Surrogate-model predictions for real and hypothetical materials (not calculations)

ML-r2SCAN+rVV10 gives monoclinic AlGeS<sub>3</sub> in C2/m, monoclinic (300 K) a percentage contribution of four-phonon processes to the scattering of heat-carrying phonons of 6.2.
ML-r2SCAN predicts that monoclinic Hf<sub>6</sub>As<sub>3</sub>PO<sub>6</sub> in P2<sub>1</sub>/c, monoclinic (300 K) has a percentage contribution of four-phonon processes to the scattering of heat-carrying phonons of 5.05.
ML-r2SCAN predicts that rhombohedral Y<sub>2</sub>GeTe<sub>4</sub> in R-3m, rhombohedral (300 K) has a percentage contribution of four-phonon processes to the scattering of heat-carrying phonons of 10.2.
ML-r2SCAN+rVV10 predicts that Ag3AsS4 in R3c (at 300 K) has a percentage contribution of four-phonon processes to the scattering of heat-carrying phonons of 30.5.
ML-r2SCAN predicts that orthorhombic BaMoO<sub>4</sub> in Cmcm, orthorhombic (300 K) has a percentage contribution of four-phonon processes to the scattering of heat-carrying phonons of 24.0.
ML-r2SCAN+rVV10 predicts that monoclinic BiYSe<sub>3</sub> in P2<sub>1</sub>/m, monoclinic (300 K) has a percentage contribution of four-phonon processes to the scattering of heat-carrying phonons of 7.5.
ML-r2SCAN+rVV10 gives triclinic Ga<sub>2</sub>HgTeSe<sub>2</sub>S in P1, triclinic (300 K) a percentage contribution of four-phonon processes to the scattering of heat-carrying phonons of 18.9.
ML-r2SCAN+rVV10 gives monoclinic Rb<sub>2</sub>Sr<sub>3</sub>Cl<sub>8</sub> in C2/m, monoclinic (300 K) a percentage contribution of four-phonon processes to the scattering of heat-carrying phonons of 13.8.
ML-r2SCAN+rVV10 gives monoclinic Cu<sub>2</sub>(OH)<sub>3</sub>F in P2<sub>1</sub>/m, monoclinic (300 K) a percentage contribution of four-phonon processes to the scattering of heat-carrying phonons of 16.4.
ML-r2SCAN+rVV10 gives triclinic CaGa<sub>2</sub>TeSe<sub>3</sub> in P1, triclinic (300 K) a percentage contribution of four-phonon processes to the scattering of heat-carrying phonons of 15.8.
ML-r2SCAN gives monoclinic NaHfO(PO<sub>4</sub>) in C2/c, monoclinic (300 K) a percentage contribution of four-phonon processes to the scattering of heat-carrying phonons of 25.1.
ML-r2SCAN predicts that cubic Ca<sub>3</sub>SnSe<sub>4</sub> in Pm-3m, cubic (300 K) has a percentage contribution of four-phonon processes to the scattering of heat-carrying phonons of 23.9.
ML-r2SCAN gives C2H4CdIN5 in P21/c (at 300 K) a percentage contribution of four-phonon processes to the scattering of heat-carrying phonons of 23.7.
ML-r2SCAN+U predicts that trigonal Ni<sub>2</sub>GeBr<sub>4</sub>F<sub>4</sub> in P3, trigonal (300 K) has a percentage contribution of four-phonon processes to the scattering of heat-carrying phonons of 13.2.
ML-r2SCAN+rVV10 predicts that Ba2BiBS5 in Cmc21 (at 300 K) has a percentage contribution of four-phonon processes to the scattering of heat-carrying phonons of 11.9.
ML-r2SCAN+U predicts that rhombohedral Ca<sub>3</sub>AlRhO<sub>6</sub> in R-3c, rhombohedral (300 K) has a percentage contribution of four-phonon processes to the scattering of heat-carrying phonons of 8.8.
ML-r2SCAN gives monoclinic Y<sub>3</sub>BeRu<sub>3</sub>F<sub>20</sub> in C2/c, monoclinic (300 K) a percentage contribution of four-phonon processes to the scattering of heat-carrying phonons of 16.1.
ML-r2SCAN gives monoclinic Ca<sub>4</sub>Be<sub>2</sub>SnPb<sub>3</sub>O<sub>14</sub> in P2<sub>1</sub>, monoclinic (300 K) a percentage contribution of four-phonon processes to the scattering of heat-carrying phonons of 12.8.
ML-r2SCAN gives monoclinic Cu<sub>2</sub>ScAlO<sub>4</sub> in P2<sub>1</sub>/m, monoclinic (300 K) a percentage contribution of four-phonon processes to the scattering of heat-carrying phonons of 12.4.
ML-r2SCAN+rVV10 predicts that orthorhombic GeSe in Pnma, orthorhombic (300 K) has a percentage contribution of four-phonon processes to the scattering of heat-carrying phonons of 11.4.
ML-r2SCAN+U predicts that Co2F6Na in P312 (calculated at 300 K) has a percentage contribution of four-phonon processes to the scattering of heat-carrying phonons of 9.9.
ML-r2SCAN+rVV10 predicts that monoclinic LuI<sub>2</sub>Br in C2/m, monoclinic (300 K) has a percentage contribution of four-phonon processes to the scattering of heat-carrying phonons of 15.3.
ML-r2SCAN+rVV10 gives orthorhombic Sr<sub>3</sub>Ga<sub>2</sub>N<sub>4</sub> in Pnna, orthorhombic (300 K) a percentage contribution of four-phonon processes to the scattering of heat-carrying phonons of 8.0.
ML-r2SCAN gives monoclinic CoScS<sub>3</sub> in Cc, monoclinic (300 K) a percentage contribution of four-phonon processes to the scattering of heat-carrying phonons of 5.22.
ML-r2SCAN gives BaSiSe2S in Pnma (at 300 K) a percentage contribution of four-phonon processes to the scattering of heat-carrying phonons of 10.2.
ML-r2SCAN+rVV10 predicts that rhombohedral Cs<sub>8</sub>Cd<sub>2</sub>Pb<sub>3</sub>Br<sub>6</sub>Cl<sub>12</sub> in R-3c, rhombohedral (300 K) has a percentage contribution of four-phonon processes to the scattering of heat-carrying phonons of 16.3.
ML-r2SCAN+rVV10 predicts that tetragonal LaCd<sub>3</sub>As<sub>3</sub> in P-4m2, tetragonal (300 K) has a percentage contribution of four-phonon processes to the scattering of heat-carrying phonons of 12.9.
ML-r2SCAN gives monoclinic CuPdSO<sub>6</sub> in C2/c, monoclinic (300 K) a percentage contribution of four-phonon processes to the scattering of heat-carrying phonons of 8.0.
ML-r2SCAN+rVV10 gives triclinic LiSeO<sub>3</sub> in P-1, triclinic (300 K) a percentage contribution of four-phonon processes to the scattering of heat-carrying phonons of 23.5.
ML-r2SCAN gives tetragonal La<sub>2</sub>Pt<sub>2</sub>O<sub>5</sub> in P4<sub>2</sub>/m, tetragonal (300 K) a percentage contribution of four-phonon processes to the scattering of heat-carrying phonons of 3.65.
ML-r2SCAN+U+rVV10 predicts that FrMn4Cl9 in I41/a (at 300 K) has a percentage contribution of four-phonon processes to the scattering of heat-carrying phonons of 10.5.
ML-r2SCAN+U predicts that triclinic Ca<sub>4</sub>Cr<sub>2</sub>IClO<sub>8</sub> in P-1, triclinic (300 K) has a percentage contribution of four-phonon processes to the scattering of heat-carrying phonons of 12.5.